Surrogate-model predictions

## Pm-3m MgPd(110) on Fm-3m NiSi2(110)
ML-r2SCAN+rVV10 results
work per unit area to separate the interface into two free surfaces: 2.53 J/m2

## cubic BaO (100) covered by monoclinic Pt3Si (11-1)
ML-r2SCAN+rVV10 results
remark: this method failed a lab check: work of separation
work per unit area to separate the interface into two free surfaces: 1.08 J/m2